Estimated by a model fitted to DFT

surrogate r²SCAN+rVV10 gives the ZnSe(110)/ZnIn₂Se₄(100) interface a W_sep of 0.31 J/m2.

surrogate r²SCAN+rVV10 predicts that the Lu(0001)/YbHg(100) interface has a W_sep of 2.5 J/m2.